Estimates, from a fitted model

Table. ML-estimated volume per atom [Å³].
Ag3InP2O8 is 12.71
RbGaOF3 is 15.03
SrBi2Te is 34.7
CePbZn2 is 23.1
BaH2Ru2O5 is 11.34
Cs2Ta6HgCl18 is 25.1
Cu4GeP4 is 15.54
Na7Ga3O8 is 13.54
Ni4Sn2PtO10 is 10.65
AgBeTaSe4 is 22.7
NaAlIrO4 is 10.81
Ti2Tl3Cu2I11 is 35.6
Rh15Zr2S15 is 15.66
Ag2Hg6TeH3IO4 is 19.32
H4PdCl3N is 14.41
NaErP4O12 is 12.84